compound, symmetry, system, method, result
Cd2TiO4, No. 148, -, ML-r2SCAN meta-GGA, first-order pressure coefficient of the electronic gap 26 meV/GPa
HgCd2Te3, Imm2, at 300 K, ML-r2SCAN+rVV10, lattice thermal conductivity including grain-boundary scattering (100 nm grains) 0.74 W/(m K)